the (001) CdAsS surface in P2₁/c, monoclinic (from the bulk band edges) was studied in ML-r²SCAN, where its electron affinity equals 4.21 eV.
the (213) iron(III) antimonate surface in I4₁md, tetragonal (from the bulk band edges) was studied in ML-r2SCAN+U, where its electron affinity equals 5.66 eV.
Within ML-HSE06, the (210) Y₂OSe₂ surface in Pnma, orthorhombic (from the bulk band edges) is found to have an electron affinity of 3.56 eV.
Within ML-r²SCAN, the (011̄2) SrZnMo₂O₈ surface in P3̄m1, trigonal (from the bulk band edges) is found to have an electron affinity of 3.55 eV.